Surrogate-model predictions

We ran ML-estimated HSE06 on a nearest-neighbor pair of a N interstitial and Al substituting for Hf in monoclinic HfO2 and found that its association energy for Al_Hf(-1) + N_i(-3) → Al_Hf–N_i(-4) is -0.15 eV.

We ran estimated HSE06 on the Mn_C-P_C pair in 4H-SiC (remark: shallow levels aren't counted) and found that its transition level above valence band (+3/+2) is 0.15 eV.